Learned estimates of DFT results for materials that may not exist (not calculations):

Within ML-r²SCAN+rVV10, the YZn(110)/MgMoN2(10-12) interface (remark: this method failed a lab check) is found to have a work of separation of 2.7 J m-2.
the CoGa3(111)/Sr3BiN(110) interface was studied in ML-r²SCAN+rVV10 (remark: this method failed a lab check), where its work of separation equals 1.3 J m-2.
Within ML-r²SCAN+rVV10, the Gd3BiO3(100)/CaMg2Sb2(0001) interface (remark: this method failed a lab check) is found to have a work of separation of 1.1 J m-2.
Within ML-r²SCAN+rVV10, the YSe(100)/HfSiO4(101) interface (remark: this method failed a lab check) is found to have a work of separation of 1.2 J m-2.